Surrogate-model predictions

{"compound": "silicon", "system": "V_Si vacancy beside an Al_Si substitution", "method": "ML-HSE06", "binding energy (attraction positive) for Al_Si(-1) + v_Si(-1) → Al_Si–v_Si(-2) [eV]": 0.83}
{"compound": "monoclinic HfO2", "space_group": "P21/c", "system": "B on Hf's site next to Zr on Hf's site", "method": "ML-predicted HSE06", "Fermi-level-dependent binding energy at mid-gap [eV]": 0.09}
{"compound": "ZB GaAs", "system": "interstitial F next to interstitial Na", "method": "ML-HSE06", "pair binding energy at total charge 0 [eV]": 0.53}
{"compound": "α-quartz SiO2", "space_group": "P3221", "system": "one Y atom in place of a host Si atom with one F atom in place of a host O atom as its nearest neighbour", "method": "ML-predicted HSE06", "defect-pair binding energy for F_O(+1) + Y_Si(+1) → F_O–Y_Si(+2) [eV]": 1.1}
{"compound": "α-Al2O3", "system": "one K atom in an interstitial position in the first coordination shell of an empty O lattice site", "method": "surrogate HSE06", "binding energy (positive if they attract) (v_O(-1) + K_i(+1) → v_O–K_i(0)) [eV]": 2.32}
{"compound": "wurtzite GaN", "space_group": "P63mc", "system": "nearest-neighbor pair of a W atom occupying a Ga site and Nb replacing a Ga atom", "method": "ML-HSE06", "binding energy when E_F lies at the valence band's top [eV]": -2.37}
{"compound": "BN", "space_group": "F-43m", "system": "O on N's site next to interstitial Mn", "method": "estimated HSE06", "binding energy evaluated at the conduction band's bottom [eV]": 1.74}